compound; space group; case; theory; remark; result
Cd6GeO8; #225; -; ML-HSE06 hybrid DFT; -; predicted bandgap 1.42 eV
CsZn5AgSeS5; #2; -; ML-r2SCAN+rVV10; -; shear elastic modulus 21.5 GPa
Mn2SnTe4WO4; #109; -; ML-r2SCAN meta-GGA; -; bulk modulus 44.1 GPa
YZr2GeSi4; Cmcm; -; ML-HSE06 hybrid DFT; -; predicted bandgap 0.00 eV
Ga2Te3; I41md; interstitial H, in the growth that favours it most; ML-r2SCAN+rVV10 with HSE06 band edges; further charges may be stable; ΔHf (EF = E_VBM + Eg/2) 1.63 eV
Pm-3m LaSn3 (110)/R-3m Ba3As2O8 (0001) interface, lattice match 2; -; -; ML-r2SCAN+rVV10; this method failed a lab check; interface separation energy 0.61 J/m²
Te2SO7; #31; (010) facet; ML-r2SCAN+rVV10; -; surface energy per unit area 0.36 J/m²
AlCr4CuSnS10; #129; -; ML-r2SCAN meta-GGA; -; electronic part of the relative permittivity (εel) 9.2
HfTiO4; #119; neutral vacant O site, O-rich; ML-r2SCANh; -; formation energy E_f 5.41 eV
Sm2HfS5; Pnma; -; ML-GW (G0W0 from r2SCAN); 4f levels left out; predicted bandgap 2.33 eV
La6Mg5Bi; #65; (010) facet; ML-r2SCAN meta-GGA; -; work function Φ 3.18 eV
P213 RuSi(110) on P-4m2 CdZnTe2(100) [zincblende (110)]; -; -; ML-r2SCAN+rVV10; this method failed a lab check; interface separation energy 1.43 J/m²